Estimates, from a fitted model

For each compound: ML-estimated fundamental gap [electronvolts]; ML-estimated thermal conductivity κ [W/(m K)]
ScTl4Se7Cl3 | 1.45 0.47
Mg1.5Sr0.5Ge | 0.64 3.2
SrZrTeO6 | 3.98 4.6
NaNb0.85As0.15Se2O7 | 3.51 1.6
CeAsSN2 | 2.09 4.7
Zn0.9Ba0.1O | 3.14 5.4
Li2SiPbS4 | 2.65 1.3
CuIn0.89Ga0.11Te2 | 1.02 3.4
Tl1.99In0.01S | 1.10 0.66
TmAg3Se3 | 1.05 0.43
K2Sc0.03Al0.97GaTe4 | 1.79 0.9
Ag2ZrF2Se2I1.8O4.2 | 2.59 0.63
RbNaTe | 2.64 1.1
Cs0.2Rb0.8SnCl2Br | 2.88 0.44
Te3Sb2O8 | 3.46 1.9
Sb3As4I3O9 | 2.72 1.3